Predictions of a model fitted to DFT for possibly hypothetical materials

ML-r2SCAN+rVV10 with HSE06 band edges run on Mo(110) coating on WO₃(001) finished: Schottky barrier Φn = 0.07 eV